ML-HSE06 + spin-orbit coupling predicts that the Ga0.375In0.625As/Ga0.9375Al0.0625Sb heterojunction (substrate: GaSb(001)) (remark: this method failed a lab check) has a valence-band edge of In0.625Ga0.375As above that of Al0.0625Ga0.9375Sb of -0.40 eV. ML-HSE06 + spin-orbit coupling gives In0.0625Ga0.9375As0.4375P0.5625/Al0.375Ga0.625As0.8125P0.1875 on GaAs(001) (remark: this method failed a lab check) a valence-band edge of In0.0625Ga0.9375As0.4375P0.5625 above that of Al0.375Ga0.625As0.8125P0.1875 of 0.10 eV. ML-HSE06 + spin-orbit coupling predicts that In0.25Ga0.75As0.0625Sb0.9375/In0.375Ga0.625As0.0625P0.9375 on AlSb(001) (remark: this method failed a lab check) has a valence-band edge of In0.25Ga0.75As0.0625Sb0.9375 above that of In0.375Ga0.625As0.0625P0.9375 of 0.49 eV. ML-HSE06 + spin-orbit coupling predicts that the In0.1875Al0.625Ga0.1875As0.5P0.5/Ge heterojunction (substrate: GaAs(001)) (remark: this method failed a lab check) has a valence-band edge of In0.1875Al0.625Ga0.1875As0.5P0.5 above that of Ge of -1.16 eV. ML-HSE06 + spin-orbit coupling gives Al0.125Ga0.875N/Mg0.375Zn0.625O on GaN(0001) (remark: this method failed a lab check) a valence-band edge of Al0.125Ga0.875N above that of Mg0.375Zn0.625O of 0.17 eV. ML-HSE06 + spin-orbit coupling gives the In0.0625Al0.1875Ga0.75N/Ga0.3125Al0.6875N heterojunction (substrate: GaN(10−10)) (remark: this method failed a lab check) a valence-band edge of In0.0625Al0.1875Ga0.75N above that of Al0.6875Ga0.3125N of 0.32 eV. ML-HSE06 + spin-orbit coupling gives Al0.25Ga0.75N/Mg0.25Cd0.125Zn0.625O on GaN(0001) (remark: this method failed a lab check) a valence-band edge of Al0.25Ga0.75N above that of Mg0.25Cd0.125Zn0.625O of -0.09 eV. ML-HSE06 + spin-orbit coupling gives the In0.625Al0.375As0.5P0.5/In0.125Ga0.875As0.125Sb0.875 heterojunction (substrate: InP(001)) (remark: this method failed a lab check) a valence-band edge of In0.625Al0.375As0.5P0.5 above that of In0.125Ga0.875As0.125Sb0.875 of -1.17 eV. ML-HSE06 + spin-orbit coupling predicts that the Ga0.25Al0.75As/In0.3125Ga0.6875As0.3125P0.6875 heterojunction (substrate: GaAs(001)) (remark: this method failed a lab check) has a valence-band edge of Al0.75Ga0.25As above that of In0.3125Ga0.6875As0.3125P0.6875 of -0.15 eV. ML-HSE06 + spin-orbit coupling predicts that the In0.3125Ga0.6875As0.75Sb0.25/InP0.75As0.25 heterojunction (substrate: InP(001)) (remark: this method failed a lab check) has a valence-band edge of In0.3125Ga0.6875As0.75Sb0.25 above that of InAs0.25P0.75 of 0.55 eV. ML-HSE06 + spin-orbit coupling predicts that GaP/Al0.9375Ga0.0625As on InP(001) (remark: this method failed a lab check) has a valence-band edge of GaP above that of Al0.9375Ga0.0625As of 0.32 eV. ML-HSE06 + spin-orbit coupling predicts that the InAs/Ga0.8125Al0.1875Sb heterojunction (substrate: InAs(110)) (remark: this method failed a lab check) has a valence-band edge of InAs above that of Al0.1875Ga0.8125Sb of -0.56 eV. ML-HSE06 + spin-orbit coupling gives In0.9375Al0.0625As0.5P0.5/AlSb on InP(001) (remark: this method failed a lab check) a valence-band edge of In0.9375Al0.0625As0.5P0.5 above that of AlSb of -0.65 eV. ML-HSE06 + spin-orbit coupling gives the InSb0.0625As0.9375/In0.625Al0.375As0.75Sb0.25 heterojunction (substrate: GaSb(001)) (remark: this method failed a lab check) a valence-band edge of InAs0.9375Sb0.0625 above that of In0.625Al0.375As0.75Sb0.25 of -0.01 eV. ML-HSE06 + spin-orbit coupling predicts that the In0.1875Al0.8125As0.75Sb0.25/GaSb0.9375As0.0625 heterojunction (substrate: GaAs0.0625Sb0.9375(001)) (remark: this method failed a lab check) has a valence-band edge of In0.1875Al0.8125As0.75Sb0.25 above that of GaAs0.0625Sb0.9375 of -0.62 eV. ML-HSE06 + spin-orbit coupling predicts that the In0.125Al0.6875Ga0.1875P/In0.125Al0.875As0.9375P0.0625 heterojunction (substrate: Ge(110)) (remark: this method failed a lab check) has a valence-band edge of In0.125Al0.6875Ga0.1875P above that of In0.125Al0.875As0.9375P0.0625 of -0.32 eV. ML-HSE06 + spin-orbit coupling gives the InSb0.125As0.875/Al0.4375In0.5625As heterojunction (substrate: InAs(001)) (remark: this method failed a lab check) a valence-band edge of InAs0.875Sb0.125 above that of In0.5625Al0.4375As of 0.26 eV. ML-HSE06 + spin-orbit coupling gives the AlAs/InP heterojunction (substrate: AlAs0.4375P0.5625(110)) (remark: this method failed a lab check) a valence-band edge of AlAs above that of InP of -0.31 eV. ML-HSE06 + spin-orbit coupling gives the In0.3125Ga0.6875As0.125Sb0.875/In0.4375Ga0.5625As0.3125Sb0.6875 heterojunction (substrate: GaSb(001)) (remark: this method failed a lab check) a valence-band edge of In0.3125Ga0.6875As0.125Sb0.875 above that of In0.4375Ga0.5625As0.3125Sb0.6875 of 0.11 eV. ML-HSE06 + spin-orbit coupling predicts that the InP0.4375As0.5625/AlSb0.6875P0.3125 heterojunction (substrate: InP(001)) (remark: this method failed a lab check) has a valence-band edge of InAs0.5625P0.4375 above that of AlP0.3125Sb0.6875 of -0.21 eV. ML-HSE06 + spin-orbit coupling predicts that GaAs/In0.125Ga0.875As0.75P0.25 on GaP0.6875Sb0.3125(001) (remark: this method failed a lab check) has a valence-band edge of GaAs above that of In0.125Ga0.875As0.75P0.25 of 0.08 eV. ML-HSE06 + spin-orbit coupling gives the Al0.625In0.375As/In0.375Al0.625As0.75P0.25 heterojunction (substrate: InP(001)) (remark: this method failed a lab check) a valence-band edge of In0.375Al0.625As above that of In0.375Al0.625As0.75P0.25 of 0.04 eV. ML-HSE06 + spin-orbit coupling gives the In0.9375Al0.0625As0.1875P0.8125/GaSb0.3125As0.6875 heterojunction (substrate: GaAs(001)) (remark: this method failed a lab check) a valence-band edge of In0.9375Al0.0625As0.1875P0.8125 above that of GaAs0.6875Sb0.3125 of -0.66 eV. ML-HSE06 + spin-orbit coupling gives In0.1875Al0.8125N/GaN on AlN(10−10) (remark: this method failed a lab check) a valence-band edge of In0.1875Al0.8125N above that of GaN of -0.36 eV.